To the reader: each result here is what a machine-learned model estimates the named functional would give, not a calculation or measurement. Some random noise has been added.

The short answer is that the ML-predicted r²SCAN interfacial segregation energy for substitutional nitrogen on the Si site in the interfacial region of In/Si(110) (remark: an idealized interface) is about -2.0 eV.
Next is substitutional antimony placed at the a-SiO$_2$-on-Si(001) interface (remark: an idealized interface; a learned potential made the glass), where ML-predicted r²SCAN puts the energy of segregation (dopant at the optimal interface site minus dopant in the semiconductor) at -0.11 eV.
For the LaZn$_4$/Si(001) heterointerface hosting tin on a host lattice site (remark: an idealized interface), we find the ML-predicted r²SCAN segregation energy (minimum dopant energy over interface sites minus its energy within the semiconductor) to be about -0.7 eV.
With the ML-predicted r²SCAN functional, the segregation energy (final minus initial energy as the dopant leaves the semiconductor interior for the best interface site) for the As_Si substitutional defect at the Si(110) face beneath a layer of Er (remark: an idealized interface) works out to -1.32 eV.
ML-predicted r²SCAN | substitutional tin at the interface of a-HfO$_2$ on Ge(001) (remark: an idealized interface; a learned potential made the glass) | segregation energy per atom (most stable interface position minus a position inside the semiconductor) | about -0.48 eV
The entry for the chromium interstitial where Hf meets Si(110) (remark: an idealized interface) records the ML-predicted r²SCAN interfacial dopant segregation energy as -2.2 eV.
In this work, the segregation energy (energy change on moving the dopant from inside the semiconductor to its most stable interface site) for magnesium substituting for Si at the interface of Mo (bcc) on Si(001) (remark: an idealized interface) at the ML-predicted r²SCAN level is -2.5 eV.
The segregation energy (final minus initial energy as the dopant leaves the semiconductor interior for the best interface site) for an extra oxygen atom between lattice sites at an interface site in the Ca/Si(111) stack (remark: an idealized interface), according to ML-predicted r²SCAN, is -1.51 eV.
In the ML-predicted r²SCAN description of a substitutional beryllium atom sitting between the a-Zr$_{0.9}$Y$_{0.1}$O$_{1.95}$ film and the Si(001) surface (remark: an idealized interface; a learned potential made the glass), the interface segregation energy (referenced to the dopant inside the semiconductor, negative if the best interface site attracts it) is -0.7 eV.
The segregation energy (minimum dopant energy over interface sites minus its energy within the semiconductor) obtained with ML-predicted r²SCAN for a single nitrogen interstitial placed at the YGa$_6$ (relaxed from COD 1523759)-on-Si(001) interface (remark: an idealized interface) is -2.98 eV.
The ML-predicted r²SCAN data give the dopant segregation energy for antimony occupying one Si site at an interface site in the RhIn/Si(001) stack (remark: an idealized interface) as -0.8 eV.
This section concerns aluminum on the Si sublattice sitting between the ZrSi$_2$ film and the SiGe(001) surface (remark: an idealized interface), whose segregation energy (minimum dopant energy over interface sites minus its energy within the semiconductor) in ML-predicted r²SCAN is -0.9 eV.
Within ML-predicted r²SCAN, the dopant segregation energy (positive if the dopant prefers the semiconductor interior to every interface site) for the Ni$_3$Ge/Si(001) heterointerface hosting the Be_Si substitutional defect (remark: an idealized interface) comes to -2.1 eV.
Applied to tungsten at an interstitial site located at the Ge(001)/PtGe$_2$ (CaCl2 type) boundary (remark: an idealized interface), ML-predicted r²SCAN gives the dopant segregation energy as -2.92 eV.
Turning to the Mn_i defect sitting between the V$_3$Ge film and the Si(001) surface (remark: an idealized interface), the ML-predicted r²SCAN energy of segregation (dopant at the optimal interface site minus dopant in the semiconductor) amounts to about -2.3 eV.
For an extra tungsten atom between lattice sites at the interface between ZrC and Si(111) (remark: an idealized interface), the ML-predicted r²SCAN dopant segregation energy is -2.1 eV.
